AgBiS2 [P3121]; ML-DFT-r2SCAN; lattice contribution to the thermal conductivity at room temperature (directional average, single isotope per element, r2SCAN + BTE) 0.62 W/(m·K)
Ca4Zr6MnSeO18 [P-3], at 300 K; ML-DFT-r2SCAN; lattice thermal conductivity κl in the absence of isotopic disorder 3.08 W/(m·K)